cubic SrZrO3(100) on WSe2(0001); ML-r2SCAN+rVV10 with HSE06 band edges; Ev(SrZrO3) - Ev(WSe2): -0.87 eV
R-3m B6As(10-11) on R-3m RbTmS2(10-14); ML-r2SCAN+rVV10 with HSE06 band edges (remark: 4f levels left out); Ev(B6As) - Ev(RbTmS2): 0.46 eV
LiCl(100) on Th3N4(0001); ML-r2SCAN+rVV10 with HSE06 band edges; Ev(LiCl) - Ev(Th3N4): -3.04 eV
ScNbO4(11-1) on BaMgF4(010); ML-r2SCAN+rVV10 with HSE06 band edges; Ev(ScNbO4) - Ev(BaMgF4): 2.65 eV
Ba3P2O8(0001) on GaAs(111)B; ML-r2SCAN+rVV10 with HSE06 band edges; Ev(Ba3P2O8) - Ev(GaAs): -3.24 eV
Pm-3m CsCl(110) on Fm-3m KBr(110), fit 2; ML-r2SCAN+rVV10 with HSE06 band edges; Ev(CsCl) - Ev(KBr): -0.41 eV
Ca2PI(0001) on LaNbO4(110); ML-r2SCAN+rVV10 with HSE06 band edges; Ev(Ca2PI) - Ev(LaNbO4): 0.44 eV
GaAs(110) on trigonal Pr2O3(0001); ML-r2SCAN+rVV10 with HSE06 band edges (remark: 4f levels left out); Ev(GaAs) - Ev(Pr2O3): 2.72 eV
Lu2Si2O7(110) on Cs2SnCl6(100); ML-r2SCAN+rVV10 with HSE06 band edges; Ev(Lu2Si2O7) - Ev(Cs2SnCl6): -0.13 eV
PrNbO4(110) on BaMoO4(001); ML-r2SCAN+rVV10 with HSE06 band edges (remark: 4f levels left out); Ev(PrNbO4) - Ev(BaMoO4): 1.26 eV
V2O5(001) on BaSnO3(100); ML-r2SCAN+rVV10 with HSE06 band edges; Ev(V2O5) - Ev(BaSnO3): -1.79 eV
tetragonal GeO2(100) on LaOBr(001); ML-r2SCAN+rVV10 with HSE06 band edges; Ev(GeO2) - Ev(LaOBr): -1.61 eV
YNbO4(22-1) on Ge(100); ML-r2SCAN+rVV10 with HSE06 band edges; Ev(YNbO4) - Ev(Ge): -4.25 eV
MgF2(100) on Ge(110), fit 2; ML-r2SCAN+rVV10 with HSE06 band edges; Ev(MgF2) - Ev(Ge): -6.87 eV
SnSe(100) (Pnma) on AlF3(01-12); ML-r2SCAN+rVV10 with HSE06 band edges; Ev(SnSe) - Ev(AlF3): 7.04 eV
AlO2H(100) on AlN(10-10); ML-r2SCAN+rVV10 with HSE06 band edges; Ev(AlO2H) - Ev(AlN): -2.00 eV
Na2Se(110) on TlF(001); ML-r2SCAN+rVV10 with HSE06 band edges; Ev(Na2Se) - Ev(TlF): 1.01 eV
P-4m2 Ga2AsP(100) [zincblende (110)] on Pm-3m CsCl(110); ML-r2SCAN+rVV10 with HSE06 band edges; Ev(Ga2AsP) - Ev(CsCl): 3.12 eV
R-3m Bi2Te3(0001) on P-3m1 SrMg2As2(0001); ML-r2SCAN+rVV10 with HSE06 band edges; Ev(Bi2Te3) - Ev(SrMg2As2): -0.89 eV
CuRhO2(01-12) on TiO2(112) (I41/amd); ML-r2SCAN+rVV10 with HSE06 band edges; Ev(CuRhO2) - Ev(TiO2): 2.03 eV
K2Pt(111) on MgAs4(100); ML-r2SCAN+rVV10 with HSE06 band edges; Ev(K2Pt) - Ev(MgAs4): -0.34 eV
Imma Zn2SnO4(010) [spinel (110)] on Fm-3m CaS(100), fit 2; ML-r2SCAN+rVV10 with HSE06 band edges; Ev(Zn2SnO4) - Ev(CaS): -1.01 eV
MgBr2(0001) on LiRhO2(0001); ML-r2SCAN+rVV10 with HSE06 band edges; Ev(MgBr2) - Ev(LiRhO2): -4.05 eV
HfSe3(001) on Gd3NbO7(111); ML-r2SCAN+rVV10 with HSE06 band edges (remark: 4f levels left out); Ev(HfSe3) - Ev(Gd3NbO7): 0.97 eV
Pca21 HfO2(110) on P21/c SrNb2O6(010), fit 2; ML-r2SCAN+rVV10 with HSE06 band edges; Ev(HfO2) - Ev(SrNb2O6): 0.39 eV
BaSiN2(010) on CsS(101); ML-r2SCAN+rVV10 with HSE06 band edges; Ev(BaSiN2) - Ev(CsS): 1.20 eV
Bi2Te3(0001) on SrTiO3(100); ML-r2SCAN+rVV10 with HSE06 band edges; Ev(Bi2Te3) - Ev(SrTiO3): 1.34 eV
AgBr(100) on InTaO4(110); ML-r2SCAN+rVV10 with HSE06 band edges; Ev(AgBr) - Ev(InTaO4): 2.06 eV
RuAs2(010) on hexagonal MoS2(0001); ML-r2SCAN+rVV10 with HSE06 band edges; Ev(RuAs2) - Ev(MoS2): -0.21 eV
Sb2Te2Se(0001) on Bi2S3(100); ML-r2SCAN+rVV10 with HSE06 band edges; Ev(Sb2Te2Se) - Ev(Bi2S3): 1.25 eV
ZrCl2(0001) on Ge(110), fit 2; ML-r2SCAN+rVV10 with HSE06 band edges; Ev(ZrCl2) - Ev(Ge): -0.21 eV
P63/mmc BN(0001) on Cmcm TlI(010); ML-r2SCAN+rVV10 with HSE06 band edges; Ev(BN) - Ev(TlI): -1.57 eV